formula & theory & remark & refractive index at a wavelength of 633 nm \\
\hline
amorphous Sn81In19 oxide & ML-r²SCAN with HSE06's shift & a learned potential made the glass; this method failed a lab check & 2.096 \\
amorphous B47Si29La24 oxide & ML-r²SCAN with HSE06's shift & a learned potential made the glass; this method failed a lab check & 1.669 \\
P$_{0.57}$Ca$_{0.43}$O$_{1.855}$ glass & ML-r²SCAN with HSE06's shift & a learned potential made the glass; this method failed a lab check & 1.615 \\
amorphous Ti57Ni43 oxide & ML-r²SCAN with HSE06's shift & a learned potential made the glass; this method failed a lab check & 2.280 \\
Nb$_{0.38}$Al$_{0.36}$Mg$_{0.26}$O$_{1.75}$ glass & ML-r²SCAN with HSE06's shift & a learned potential made the glass; this method failed a lab check & 1.931 \\
P$_{0.74}$Al$_{0.26}$O$_{2.24}$ glass & ML-r²SCAN with HSE06's shift & a learned potential made the glass; this method failed a lab check & 1.508 \\
amorphous Ba91N5H4 at 2.191 g/cm³ & ML-r²SCAN with HSE06's shift & a learned potential made the glass; this method failed a lab check & 2.224 \\
silicon aluminum boron zirconium oxynitride glass (Al/(Si+Al+B+Zr) = 0.31, B/(Si+Al+B+Zr) = 0.18, Zr/(Si+Al+B+Zr) = 0.17, N/(N+O) = 0.16) & ML-r²SCAN with HSE06's shift & a learned potential made the glass; this method failed a lab check & 1.753 \\